These calculated values have been blurred a little, so none is exact

formula	system	functional	remark	transition level above valence band (+1/0) [eV]
monoclinic HfO2	Sr substituting for Hf	approximate hybrid DFT (HSE06)	the host may rearrange around Sr_Hf(+1); the host may rearrange around Sr_Hf(0)	0.3